Q: What does ML-r²SCAN with HSE06's shift give for (In2O3)0.25(Al2O3)0.221(WO3)0.324(SiO2)0.206 glass (remark: a learned potential made the glass; this method failed a lab check)?
A: The predicted optical gap E_opt from Tauc extrapolation is 4.2 eV.